Surrogate-model predictions

Formula, Method, Remark, Interfacial work of separation [J m⁻²]
cubic Rb2S(111) with a B35 CoSn(0001) overlayer, ML-predicted r2SCAN+rVV10, this method failed a lab check: work of separation, 0.6
Fm-3m Al(110) on R-3m Sr2NI(0001), ML-predicted r2SCAN+rVV10, this method failed a lab check: work of separation, 0.2
cubic VH2(111) with a H-phase Ti2AlN(0001) overlayer, ML-predicted r2SCAN+rVV10, -, 4.6
trigonal CaZn2As2(10-11) with a rhombohedral Sb(0001) overlayer, ML-predicted r2SCAN+rVV10, this method failed a lab check: work of separation, 0.5
P21/c Co2Al9(101) on P63/mmc Ho(0001), ML-predicted r2SCAN+rVV10, -, 3.2
Al(111) on HfO2(210) (polar orthorhombic hafnia structure), ML-predicted r2SCAN+rVV10, this method failed a lab check: a work of adhesion's change between two substrates, 1.3
Fm-3m Rb2Te(111) on 4H SiC(0001)A, ML-predicted r2SCAN+rVV10, -, 1.2
wurtzite-stannite Cu2ZnSiS4(010) with a hexagonal WB2(10-12) overlayer, ML-predicted r2SCAN+rVV10, this method failed a lab check: work of separation, 1.3
orthorhombic GeF2(101) with a CaCu5-type ThIr5(11-21) overlayer, ML-predicted r2SCAN+rVV10, this method failed a lab check: work of separation, 2.4
orthorhombic AlInN2(010) [wurtzite (10-10)] with a cubic ScPd3(100) overlayer, ML-predicted r2SCAN+rVV10, this method failed a lab check: work of separation, 2.9
cubic MgTe2(100) with a cubic C(100) overlayer, ML-predicted r2SCAN+rVV10, -, 1.3
B1 KF(100) with an orthorhombic LaGaO3(001) overlayer, ML-predicted r2SCAN+rVV10, -, 0.5
orthorhombic Ru5Si3(100) with a hexagonal Pt2Si3(0001) overlayer, ML-predicted r2SCAN+rVV10, -, 4.4
cubic Na2S(110) with a trigonal HfS2(0001) overlayer, ML-predicted r2SCAN+rVV10, -, 0.3
monoclinic HgCdO2(010) with a rhombohedral Sb(0001) overlayer, ML-predicted r2SCAN+rVV10, this method failed a lab check: work of separation, 0.6
hexagonal Ti(10-11) with a cubic Nb3Sn(100) overlayer, ML-predicted r2SCAN+rVV10, -, 4.1
P4/mmm MnIr(110) on Pm-3m PdCu3(110), ML-predicted r2SCAN+rVV10, -, 3.8
Cu3Au-type HfIr3(111) with a cubic YZn(111) overlayer, ML-predicted r2SCAN+rVV10, -, 3.8
tetragonal Ba2CaWO6(110) with a cubic CsCl(110) overlayer, ML-predicted r2SCAN+rVV10, -, 0.5
orthorhombic Pd3Te2(021) with a tetragonal CoSn2(101) overlayer, ML-predicted r2SCAN+rVV10, -, 1.9
hexagonal Tc(10-10) with a Chevrel-phase Mo3Te4(10-11) overlayer, ML-predicted r2SCAN+rVV10, -, 2.1
hexagonal AlB2(0001) with a B32 LiGa(100) overlayer, ML-predicted r2SCAN+rVV10, -, 2
B2 PrHg(111) with a B2 TmTl(111) overlayer, ML-predicted r2SCAN+rVV10, -, 2.4
tetragonal LuPO4(110) with a body-centered cubic Li(111) overlayer, ML-predicted r2SCAN+rVV10, this method failed a lab check: work of separation, 1